Surrogate-model predictions

F-43m GaN(100) on Fm-3m Li2Te(110) by estimated r2SCAN+rVV10 → work per unit area to separate the interface into two free surfaces 1.73 J/m²
PtCoO2(0001) [R-3m] grown on Pd2Ge(11-21) [P-62m] by estimated r2SCAN+rVV10 → work per unit area to separate the interface into two free surfaces 4.57 J/m²
Al3Sc(111)–corundum-type In2O3(11−20) interface by estimated r2SCAN+rVV10 (remark: this method failed a lab check: a work of adhesion's change between two substrates) → reversible work per unit area to separate the interface into two free surfaces 2.31 J/m²
FeNi(001) [P4/mmm] grown on AlInN2(100) [Pmc21] [wurtzite (11-20)] by estimated r2SCAN+rVV10 (remark: this method failed a lab check: work of separation) → work per unit area to separate the interface into two free surfaces 3.04 J/m²
P-3m1 Sm2O2S(01-11) on Pnma BaCu2Se2(001) by estimated r2SCAN+rVV10 → work per unit area to separate the interface into two free surfaces 0.88 J/m²
ZrC(100) [Fm-3m] grown on SrCaGe(100) [Pnma] by estimated r2SCAN+rVV10 (remark: this method failed a lab check: work of separation) → work per unit area to separate the interface into two free surfaces 0.93 J/m²
Be(0001)–Ti2N(111) interface by estimated r2SCAN+rVV10 (remark: this method has passed no lab check, and failed one on pairs that react) → reversible work per unit area to separate the interface into two free surfaces 2.92 J/m²
CdP2(010) [Pna21] grown on Li2Te(110) [Fm-3m] by estimated r2SCAN+rVV10 → work per unit area to separate the interface into two free surfaces 0.47 J/m²
GeTe(100) [Fm-3m] grown on Sr2Ta2O7(010) [Cmcm] by estimated r2SCAN+rVV10 → work per unit area to separate the interface into two free surfaces 0.37 J/m²
V(100) [Im-3m] grown on PdP2O6(010) [Pmna] by estimated r2SCAN+rVV10 (remark: this method failed a lab check: work of separation) → work per unit area to separate the interface into two free surfaces 1.9 J/m²
CuTe(001) [Pmmn] grown on BeSe(110) [F-43m] by estimated r2SCAN+rVV10 (remark: this method failed a lab check: work of separation) → work per unit area to separate the interface into two free surfaces 0.21 J/m²
AlP(111)B [F-43m] grown on SrCuAs(0001) [P63/mmc] by estimated r2SCAN+rVV10 → work per unit area to separate the interface into two free surfaces 1.07 J/m²